| formula | space group | case | method | remark | E_vac − E_VBM [eV] |
|---|---|---|---|---|---|
| ordered Ag2Hf0.5Ti0.5Se3 | P3 | (0001) facet, from the bulk band edges | ML-HSE | - | 5.51 |
| Sr2CdF6 | I4/mmm | (210) facet, from the bulk band edges | ML-HSE | - | 9.01 |
| AlSF | F-43m | (110) surface, from the bulk band edges | ML-HSE | - | 7.88 |
| MgZnBeO3 | Pna2_1 | (100) facet, from the bulk band edges | ML-r²SCAN | - | 6.24 |
| Sc2TiO5 | Pnma | (010) facet, from the bulk band edges | ML-r²SCAN | - | 7.06 |
| CdZn2S3 | Imm2 | (100) surface, from the bulk band edges | ML-r²SCAN | - | 6.24 |
| KNiBr3 | P63/mmc | (10-10) surface, from the bulk band edges | ML-r2SCAN+U+rVV10 | - | 6.02 |
| CaTa2O6 (calcium metatantalate) | Pbcn | (100) facet, from the bulk band edges | ML-r²SCAN | - | 4.66 |
| NiSO4 | Cmcm | (021) surface, from the bulk band edges | ML-HSE | - | 9.40 |
| KAsOF4 | P2_1/c | (100) facet, from the bulk band edges | ML-HSE | - | 8.30 |
| FrBrO3 | R3m | (0001) surface, from the bulk band edges | ML-HSE | - | 6.23 |
| AlBr2Cl | Amm2 | (011) surface, from the bulk band edges | ML-r2SCAN+rVV10 | - | 7.71 |
| Ba3GdRu2O9 | C2/c | (010) facet, from the bulk band edges | ML-r²SCAN | - | 2.60 |
| Y2KAuTe4 | P-6m2 | (10-10) facet, from the bulk band edges | ML-r2SCAN+rVV10 | - | 4.71 |
| K4SrBr6 | R-3c | (11-20) surface, from the bulk band edges | ML-HSE | - | 6.65 |
| AgZn2InO4 | I-42m | (001) facet, from the bulk band edges | ML-r2SCAN+rVV10 | - | 5.31 |
| Y2Au2O7 | P-1 | (010) surface, from the bulk band edges | ML-r2SCAN+U | - | 6.33 |
| SrY2Te4 | I-42d | (101) facet, from the bulk band edges | ML-r2SCAN+rVV10 | - | 4.99 |
| Th2Zn2Te3W3O19 | P2_1/c | (11-3) facet, from the bulk band edges | ML-r²SCAN | - | 6.38 |
| YOF | Pnma | (011) surface, from the bulk band edges | ML-HSE | - | 7.30 |
| FeTaO4 (iron orthotantalate) | Cmcm | (010) facet, from the bulk band edges | ML-HSE | - | 9.18 |
| Sr5Cr3F19 | P1 | (001) facet, from the bulk band edges | ML-r2SCAN+U | - | 6.43 |
| SmBi3P6S10F | P1 | (010) surface, from the bulk band edges | ML-HSE | 4f levels left out | 5.60 |
| AgLi2PSe4 | Pmn2_1 | (010) facet, from the bulk band edges | ML-HSE | - | 6.12 |
| Gd2Cu(SO4)2(TeO3)2 | I41md | (101) surface, from the bulk band edges | ML-r²SCAN | - | 6.87 |
| Cu3Ti4TaO12 | P6_3/mcm | (10-10) facet, from the bulk band edges | ML-HSE | - | 6.19 |
| Ga4O3(BO3)2 | C2/m | (001) facet, from the bulk band edges | ML-r²SCAN | - | 8.52 |
| Ba2SF2 | I4/mmm | (101) facet, from the bulk band edges | ML-HSE | - | 4.52 |
| MoSbS4 | P-1 | (111) facet, from the bulk band edges | ML-r²SCAN | - | 5.42 |
| Rb9Re3Bi4O21 | Pbcm | (110) surface, from the bulk band edges | ML-r2SCAN+U | - | 4.58 |
| PbCoGeO4 | P6_3 | (10-10) facet, from the bulk band edges | ML-HSE | - | 6.81 |
| ZrGeO4 (zirconium orthogermanate) | P2/c | (010) facet, from the bulk band edges | ML-HSE | - | 8.95 |